Output of a DFT surrogate (not first-principles results)

We ran ML-GGA-PBEsol on K2PdV2O7 in I-42m and found that its enthalpy of formation is -2.0 eV/atom.

We ran an ML model of a learned potential on a-As<sub>9</sub>Se<sub>74</sub>S<sub>17</sub> (at.%) and found that its mass density is 3.8 g/cm3.